{"compound": "RbGeH3", "space_group": "Pnma", "system": "(210) surface", "method": "ML-DFT-r2SCAN", "ionization potential (IP) [eV]": 4.56}
{"compound": "AlGeAsSe", "space_group": "P3m1, trigonal", "method": "ML-DFT-HSE06", "predicted band gap [eV]": 1.26}
{"compound": "Bi3Co/hafnium silicate", "method": "ML-DFT-r2SCAN", "remark": "a learned potential made the glass; this method failed a lab check", "effective metal work function [eV]": 4.40}
{"compound": "Pnnm Ti2Se(100) on R-3c InF3(0001)", "method": "ML-r2SCAN+rVV10 with HSE06 band edges", "remark": "this method failed a lab check", "barrier height ΦBn [eV]": 0.10}
{"compound": "RbNa3H2S4N2O12", "space_group": "P21", "method": "ML-DFT-HSE06", "ε_inf": 2.22}
{"compound": "Fe19Ni2PdRh", "space_group": "Cmmm", "method": "ML-DFT-r2SCAN", "formation energy from the elements [eV/atom]": -0.04}
{"compound": "NbAl2InRu2O10", "space_group": "P1", "method": "ML-DFT-PBEsol", "formation energy from the elements [eV/atom]": -2.02}
{"compound": "Er3LaS6", "space_group": "P2_1/m, monoclinic", "system": "neutral vacancy on the S sublattice (V_S), at the S-rich extreme", "method": "ML-DFT-r2SCAN", "energy of formation [eV]": 3.70}
{"compound": "Mg3WO6", "space_group": "R3", "method": "ML-r2SCANh", "low-frequency dielectric constant": 15.0}
{"compound": "SVO3", "space_group": "P2_1/c, monoclinic", "method": "ML-r2SCAN+U", "shear elastic modulus [GPa]": 27.1}
{"compound": "CaRhAl4", "space_group": "P-3m1", "system": "(0001) surface", "method": "an ML model of the study of adsorption in HSE06+D4 (starting from r2SCAN's structures)", "HSE06-D4 adsorption energy of CO [eV]": -1.39}
{"compound": "Cmcm Sr2Ta2O7(010) on F-43m ZnSe(110), fit 2", "method": "ML-r2SCAN+rVV10 with HSE06 band edges", "Ev(Sr2Ta2O7) - Ev(ZnSe) [eV]": -2.76}
{"compound": "LuB3O6", "space_group": "P21/c", "method": "ML-DFT-HSE06", "ε_inf": 3.13}
{"compound": "tetragonal titanium aluminide (110)/ε-GaSe(0001) interface", "method": "ML-r2SCAN+rVV10", "remark": "this method failed a lab check", "work of separation (WoS) [J m⁻²]": 0.65}
{"compound": "InAs0.5625P0.4375/In0.3125Al0.6875As0.5625Sb0.4375 on InP(001)", "method": "ML-HSE06 + SOC", "remark": "this method failed a lab check", "Ev(InAs0.5625P0.4375) - Ev(In0.3125Al0.6875As0.5625Sb0.4375) [eV]": -0.28}
{"compound": "Zn3Ti2O7", "space_group": "I4/mmm", "method": "ML-r2SCAN+rVV10", "predicted band gap [eV]": 1.93}